crystal, space group, system, functional, remark, result
TaV2SnPd, "P-3, No. 147", -, ML-r2SCAN meta-GGA, -, estimated E_g 0.00 eV
Ta2VRu3, "Pmma, No. 51", "Vac_V⁰, V-rich", ML-r2SCAN meta-GGA, -, energy of formation 2.03 eV
amorphous Sb0.47S0.28Se0.17Sn0.08, -, -, ML-r2SCAN meta-GGA, a learned potential made the glass, zero-frequency dielectric constant 32.9
amorphous SiO2/HfO2 with an oxide layer of 50% Sr and 50% P, -, -, ML-r2SCAN meta-GGA, a learned potential made the glass; this method failed a lab check; the HfO2 is largely crystalline, change in threshold voltage -0.680 V
Ba3FeRhO6, "R-3c, No. 167", -, ML-r2SCAN meta-GGA, -, direction-averaged coefficient of linear thermal expansion (CLTE) at 300 K 11.8 ppm/K
Zr3Mn8Nb2Ga2B6, I4/mmm, -, ML-r2SCAN meta-GGA, -, Drude plasma energy ħΩ_p 1.98 eV
P6422 TaSi2(10-10) on I-43d Sc4C3(100), -, -, ML-r2SCAN+rVV10, this method failed a lab check, work per unit area to separate the interface into two free surfaces 3.27 J m-2
GeSi3C4, I-42m, temperature: 300, ML-r2SCAN meta-GGA, -, "average LTC at 300 K excluding isotope scattering, from r2SCAN Boltzmann transport calculations 228 W/mK"